Machine-learning estimates, not calculations

compound; method; remark; work of separation W_sep [J/m2]
NiAs-type RhTe(10-10)/cubic SiGe(110); ML-predicted r2SCAN+rVV10; this method failed a lab check: work of separation; 2.1